# Approximate values from a learned model for known or invented materials (not first-principles results)

With ML-HSE06, we obtain for BiIn5S8 (C2) a predicted band gap of 1.24 eV.

With ML-HSE06, we obtain for rubidium lanthanum holmium oxide (Rb2LaHoO4) (P-3m1) (remark: 4f levels left out) a predicted band gap of 4.90 eV.

With ML-HSE06, we obtain for Na5ScO2Te (P4/mmm) a predicted band gap of 0.00 eV.

With ML-HSE06, we obtain for nickel manganese oxide (NiMnO2) (Fd-3m) a predicted band gap of 2.98 eV.

With ML-HSE06, we obtain for gold silver selenide (Au3Ag3Se8) (R-3m) a predicted band gap of 0.00 eV.

With ML-HSE06, we obtain for Ga2Si2O7 (Fdd2) a predicted band gap of 5.87 eV.

With ML-HSE06, we obtain for potassium tin phosphide (KSnP) (R-3m) a predicted band gap of 0.98 eV.

With ML-HSE06, we obtain for AlZnSnN3 (P42/mmc) a predicted band gap of 1.70 eV.